Task: estimate the ML-DFT (r2SCAN) result for SiO2/HfO2 (amorphous, dipole layer: Pa oxide, cation dose: 3.6×10¹⁴/cm²) (remark: a learned potential made the glass; this method failed a lab check; the HfO2 is largely crystalline).
Answer: ΔVt -0.213 V

Task: estimate the ML-DFT (r2SCAN) result for (Gd,Tm)O_x-inserted amorphous SiO2/HfO2 (inserted cations: 50% Gd, 50% Tm) (remark: a learned potential made the glass; this method failed a lab check; the HfO2 is largely crystalline).
Answer: ΔVt -0.345 V